Surrogate-model predictions for real and hypothetical materials

ML-r2SCAN meta-GGA run on InTe3YZn (I4_1/amd, #141) finished: ε_inf = 10.8
ML-r²SCAN on a learned potential's paths run on Li4Pa3NbO12 (R3), Li migration by the interstitial mechanism, charge: 1, path: the easiest finished: migration barrier = 0.63 eV
ML-r²SCAN+rVV10 with HSE06 band edges run on Ni(111) on YAlO3(100) (orthorhombic perovskite structure) finished: barrier height ΦBn = 3.39 eV
ML-r2SCAN meta-GGA run on a-N0.51Cu0.25Si0.13P0.11 (remark: a learned potential made the glass; the modulus is about 15% above a fully relaxed glass's) finished: Young modulus = 133 GPa
ML-r2SCAN meta-GGA run on La2O2Te (I4/mmm), neutral Te vacancy, Te-rich finished: defect formation enthalpy ΔHf = 4.47 eV
ML-HSE06 hybrid DFT run on CdHg2MgSe4 (I-42m, #121) finished: E_f = -0.70 eV/atom
an ML model of the study of a defect (r²SCAN, against HSE06's band edges) run on IIn (Pnma, #62), hydrogen interstitial (remark: further charges may be stable) finished: defect formation enthalpy at mid-gap EF under the growth conditions most favourable to the defect = 1.63 eV
ML-r2SCAN meta-GGA run on Hf2V5Ni3 (Cm) finished: E_f = -0.17 eV/atom
ML-PBEsol with spin–orbit coupling run on GeMo (Pnma, #62) finished: intrinsic resistivity at 300 K = 48 μΩ cm
ML-r2SCAN meta-GGA run on amorphous Co64P29C7 (remark: a learned potential made the glass) finished: mass density (ρ) = 7.36 g cm⁻³
ML-r²SCAN with HSE06 band edges run on YNi on AlN(10-10) (remark: this method failed a lab check) finished: barrier height ΦBn = 2.62 eV
ML-r²SCAN+rVV10 run on ReCl3 bilayer (remark: this method failed a lab check) finished: work of adhesion (Wad) = 0.219 J/m²